According to ML-r2SCAN+rVV10, melt-quenched amorphous As₀.₈₁Ge₀.₁₁Sb₀.₀₈ (remark: a learned potential made the glass) has a formation energy relative to the pure elements of 0.08 eV/atom. According to ML-r2SCAN+rVV10, melt-quenched amorphous Hf₀.₄₅In₀.₂₈Ga₀.₁₆Zn₀.₁₁O₁.₆₇ (remark: a learned potential made the glass) has a formation energy relative to the pure elements of -2.75 eV/atom. At the ML-r2SCAN+rVV10 level, melt-quenched amorphous Si₀.₅₉As₀.₁₆Sb₀.₁₄Ge₀.₁₁ (remark: a learned potential made the glass) shows a formation energy relative to the pure elements of 0.15 eV/atom. At the ML-r2SCAN+rVV10 level, melt-quenched amorphous Si₀.₂₈Ti₀.₂₆W₀.₂₅Zr₀.₂₁O₂.₂₅ (remark: a learned potential made the glass) shows a formation energy relative to the pure elements of -2.92 eV/atom. At the ML-r2SCAN level, amorphous Co76Si12Nb12 (remark: a learned potential made the glass) shows a formation energy relative to the pure elements of -0.03 eV/atom. According to ML-r2SCAN, amorphous Ta53Hf42N5 (remark: a learned potential made the glass) has a formation energy relative to the pure elements of 0.01 eV/atom. According to ML-r2SCAN, a-W₀.₈₂Al₀.₁₈ (remark: a learned potential made the glass) has a formation energy relative to the pure elements of 0.32 eV/atom. According to ML-r2SCAN+rVV10, melt-quenched amorphous Te₀.₆₃Se₀.₁₉Sb₀.₁₈ (remark: a learned potential made the glass) has a formation energy relative to the pure elements of 0.02 eV/atom.